Ba2Ag6Ga3 intermetallic (P-62m, #189), (0001) surface plane by ML-r2SCAN meta-GGA => adsorption energy of H2O by r2SCAN -0.70 eV